These calculated values have been blurred a little, so none is exact

According to approximate HSE06, Nb at a site normally held by Hf paired with the La-on-Hf substitution at nearest-neighbour distance in monoclinic HfO2 (remark: the host may rearrange around La_Hf(+1)) has a binding energy of the complex formed via La_Hf(+1) + Nb_Hf(+1) → La_Hf–Nb_Hf(+2) of 0.37 eV.